Surrogate-model predictions

According to estimated HSE06, B on Si's site next to P on Si's site in zinc-blende SiGe (space group F-43m) (an ordered alloy) has an E_bind (isolated defects minus complex) for neutral pair from neutral constituents of 1.38 eV.
At the estimated HSE06 level, Re substituting for Ti adjacent to F substituting for O in rutile titanium(IV) oxide (space group #136) shows an E_bind (isolated defects minus complex) for F(O) (q = +1) + Re(Ti) (q = 0) ⇌ (F(O)–Re(Ti)) (q = +1) of -0.05 eV.
At the ML-predicted HSE06 level, C in an interstitial position adjacent to O substituting for N in wurtzite gallium mononitride shows an E_bind (isolated defects minus complex) for Fermi energy at the valence band edge of -1.36 eV.
At the ML-predicted HSE06 level, Si on Ge's site next to interstitial Fe in alpha-quartz GeO2 (space group P3121) shows an E_bind (isolated defects minus complex) for Si(Ge) (q = 0) + Fe(i) (q = +2) ⇌ (Si(Ge)–Fe(i)) (q = +2) of 0.06 eV.
According to surrogate HSE06, Ga on Si's site next to P on O's site in α-quartz SiO2 (space group P3221) has an E_bind (isolated defects minus complex) for neutral pair from neutral constituents of 3.59 eV.
At the estimated HSE06 level, N in an interstitial position adjacent to La substituting for Hf in m-hafnium(IV) oxide shows an E_bind (isolated defects minus complex) for neutral pair from neutral constituents of 2.55 eV.
According to ML-predicted HSE06, P substituting for Y adjacent to I substituting for O in cubic yttrium sesquioxide has an E_bind (isolated defects minus complex) for I(O) (q = +1) + P(Y) (q = +2) ⇌ (I(O)–P(Y)) (q = +3) of 0.68 eV.
At the ML-estimated HSE06 level, Sn on In's site next to W on In's site in zinc-blende InP (space group F-43m) shows an E_bind (isolated defects minus complex) for Sn(In) (q = +1) + W(In) (q = +2) ⇌ (Sn(In)–W(In)) (q = +3) of -0.54 eV.
At the surrogate HSE06 level, P substituting for N adjacent to Ge substituting for Si in β-trisilicon tetranitride (space group #176) shows an E_bind (isolated defects minus complex) for Ge(Si) (q = 0) + P(N) (q = 0) ⇌ (Ge(Si)–P(N)) (q = 0) of 0.3 eV.
According to ML-estimated HSE06, Na in an interstitial position adjacent to a Ga vacancy defect in InGaZnO4 (indium gallium zinc oxide) (space group #10) (ordered alloy phase) has an E_bind (isolated defects minus complex) for Vac(Ga) (q = -2) + Na(i) (q = +1) ⇌ (Vac(Ga)–Na(i)) (q = -1) of 1.97 eV.
At the ML-HSE06 level, Li substituting for Al adjacent to As substituting for Al in w-aluminium nitride shows an E_bind (isolated defects minus complex) for As(Al) (q = 0) + Li(Al) (q = -2) ⇌ (As(Al)–Li(Al)) (q = -2) of 0.34 eV.
According to surrogate HSE06, P substituting for Si adjacent to Mn substituting for Si in 4H-carborundum has an E_bind (isolated defects minus complex) for Mn(Si) (q = -1) + P(Si) (q = +1) ⇌ (Mn(Si)–P(Si)) (q = 0) of 0.6 eV.
At the surrogate HSE06 level, Li in an interstitial position adjacent to Mn substituting for Mg in B1 magnesium monoxide shows an E_bind (isolated defects minus complex) for Mn(Mg) (q = -1) + Li(i) (q = +1) + e⁻ ⇌ (Mn(Mg)–Li(i)) (q = -1) of 0.92 eV.
According to surrogate HSE06, P on Al's site next to interstitial Mn in zinc-blende AlAs (space group F-43m) has an E_bind (isolated defects minus complex) for P(Al) (q = 0) + Mn(i) (q = 0) ⇌ (P(Al)–Mn(i)) (q = 0) of 0.84 eV.
At the estimated HSE06 level, Nb substituting for Zr adjacent to B substituting for Zr in monoclinic zirconium(IV) oxide shows an E_bind (isolated defects minus complex) for Fermi energy at mid-gap of 0.49 eV.
At the estimated HSE06 level, a B vacancy defect adjacent to Hf substituting for B in zinc-blende boron monoarsenide shows an E_bind (isolated defects minus complex) for Fermi energy at the valence band edge of 0.85 eV.